A fitted model's guesses for materials that may not exist (not calculations)

compound; symmetry; functional; remark; result
BaCa(O2)2; P-1; ML-PBE0; -; high-frequency dielectric constant 3.0
Fe2B/InAlAs2 (001) interface; -; ML-r2SCAN with HSE06 band edges; this method failed a lab check; n-type Schottky barrier height 0.5 eV
titanium strontium oxide TiSrO3; P63cm; ML-DFT-r2SCAN; -; static dielectric constant ε_0 24
P63/mmc La(0001) on P4/mmm TiAl(110); -; ML-r2SCAN+rVV10; this method failed a lab check; work per unit area to separate the interface into two free surfaces 2.3 J/m2
two-layer CrPS4 slab; -; ML-r2SCAN+rVV10; this method failed a lab check; energy per unit area required to separate the layers 0.25 J/m2
P63/mmc Hf3Al3C5 (0001)/P43212 SiO2 (100) Schottky contact; -; ML-r2SCAN+rVV10 with HSE06 band edges; this method failed a lab check; n-type Schottky barrier height 2.8 eV
Ge11H13N3O8; P-1; ML-DFT-HSE06; -; estimated bandgap 3.8 eV
Pnma TiSi (210) on top of Pm-3m LaSn3 (100); -; ML-r2SCAN+rVV10; this method failed a lab check; work per unit area to separate the interface into two free surfaces 1.8 J/m2